| Compound | Method | Remark | Result |
|---|---|---|---|
| Cmcm Zr3AlN(010)/P6_3/mmc Ru(0001) junction | ML-r²SCAN+rVV10 | this method failed a lab check | interface separation energy 4.77 J m⁻² |
| Rh with Pb in solid solution (650 K) | ML-DFT-r2SCAN | - | ΔG_seg (bulk → GB) -0.87 eV |